Machine-learning estimates, not calculations

{"compound": "Pm-3m HoMg(100) on R-3m Bi2GeTe4(0001)", "method": "ML-r2SCAN+rVV10", "remark": "this method failed a lab check: work of separation", "interface separation energy [J/m²]": 2.31}
{"compound": "film of Ag(111) on Y-terminated YB₂(0001) (aluminium diboride structure)", "method": "ML-r2SCAN+rVV10", "remark": "this method has passed no lab check, and failed one on pairs that react", "work of interfacial separation per unit area [J/m²]": 2.35}
{"compound": "cubic ScS(100)/orthorhombic ZrGeTe₄(010) interface", "method": "ML-r2SCAN+rVV10", "remark": "this method failed a lab check: work of separation", "interface separation energy [J/m²]": 0.55}
{"compound": "tetragonal VNi₃(001)/rhombohedral BaTiF₆(112̄0) interface", "method": "ML-r2SCAN+rVV10", "remark": "this method failed a lab check: work of separation", "interface separation energy [J/m²]": 0.97}
{"compound": "hexagonal TiSe(101̄0)/face-centered cubic Au(100) interface", "method": "ML-r2SCAN+rVV10", "interface separation energy [J/m²]": 1.46}
{"compound": "film of CoAl(110) on ScB₂(101̄1) (aluminium diboride structure)", "method": "ML-r2SCAN+rVV10", "remark": "this method has passed no lab check, and failed one on pairs that react", "work of interfacial separation per unit area [J/m²]": 3.37}
{"compound": "Pmmn Cu3Sn(001) on Pm-3m BaZrO3(100)", "method": "ML-r2SCAN+rVV10", "remark": "this method failed a lab check: work of separation", "interface separation energy [J/m²]": 0.94}
{"compound": "trigonal SrMg₂N₂(101̄1)/tetragonal ScPO₄(110) interface", "method": "ML-r2SCAN+rVV10", "interface separation energy [J/m²]": 0.64}
{"compound": "hexagonal La(0001)/cubic Ir(110) interface", "method": "ML-r2SCAN+rVV10", "interface separation energy [J/m²]": 4.81}
{"compound": "M-LiTa₃O₈(110)/K2NiF4-type Ba₂ZrS₄(001) interface", "method": "ML-r2SCAN+rVV10", "interface separation energy [J/m²]": 0.48}
{"compound": "film of Ce(111) on Ti₂N(110) (anti-rutile structure)", "method": "ML-r2SCAN+rVV10", "remark": "this method has passed no lab check, and failed one on pairs that react", "work of interfacial separation per unit area [J/m²]": 2.89}
{"compound": "hexagonal LiPd(0001)/ReO3-type UO₃(110) interface", "method": "ML-r2SCAN+rVV10", "remark": "this method failed a lab check: work of separation", "interface separation energy [J/m²]": 2.65}
{"compound": "Pm-3m NdCd(100) on F-43m GaAs(100)", "method": "ML-r2SCAN+rVV10", "remark": "this method failed a lab check: work of separation", "interface separation energy [J/m²]": 3.04}
{"compound": "cubic Cu₃Au(100)/trigonal MgCl₂(0001) interface", "method": "ML-r2SCAN+rVV10", "remark": "this method failed a lab check: work of separation", "interface separation energy [J/m²]": 0.28}
{"compound": "R-3m La2GeI2(0001) on P4/nmm BaHBr(001)", "method": "ML-r2SCAN+rVV10", "interface separation energy [J/m²]": 0.18}
{"compound": "cubic TaC(100)/rhombohedral Sr₂NBr(101̄1) interface", "method": "ML-r2SCAN+rVV10", "remark": "this method failed a lab check: work of separation", "interface separation energy [J/m²]": 0.64}
{"compound": "orthorhombic Al₄CO₄(010)/hexagonal MoS₂(0001) interface", "method": "ML-r2SCAN+rVV10", "interface separation energy [J/m²]": 0.24}
{"compound": "Imm2 Cu2SnTe3(101) on P63mc ZnS(0001)A [4H polytype]", "method": "ML-r2SCAN+rVV10", "remark": "this method failed a lab check: work of separation", "interface separation energy [J/m²]": 0.75}
{"compound": "γ-Li₃PO₄(101)/orthorhombic Sr₃Sn₂O₇(100) interface", "method": "ML-r2SCAN+rVV10", "interface separation energy [J/m²]": 0.96}
{"compound": "R-3m CuAlO2(01-12) on Fdd2 Sr3P4(010)", "method": "ML-r2SCAN+rVV10", "interface separation energy [J/m²]": 0.8}
{"compound": "tetragonal WSi₂(101)/rhombohedral UO₂F₂(0001) interface", "method": "ML-r2SCAN+rVV10", "remark": "this method failed a lab check: work of separation", "interface separation energy [J/m²]": 0.74}
{"compound": "hexagonal Co(0001)/cubic Laves phase NdMg₂(111) interface", "method": "ML-r2SCAN+rVV10", "interface separation energy [J/m²]": 3.02}
{"compound": "tetragonal Ta₂Si(101)/WC-type ZrTe(101̄0) interface", "method": "ML-r2SCAN+rVV10", "interface separation energy [J/m²]": 1.51}
{"compound": "P4/nmm SmSF(001) on I41/a CaZnF4(001)", "method": "ML-r2SCAN+rVV10", "interface separation energy [J/m²]": 1.15}